# Surrogate-model predictions (not simulated directly)

La2ZnIn [P4/mmm, No. 123] by ML-r²SCAN -> shear elastic modulus 24.0 GPa
Ag7Te18 [P6/mmm, No. 191] by ML-r²SCAN -> shear elastic modulus 15.5 GPa
La5Al4 [C2/m] by ML-r²SCAN -> shear elastic modulus 22.3 GPa
Ca2Pt6P [C2/m] by ML-r²SCAN -> shear elastic modulus 53 GPa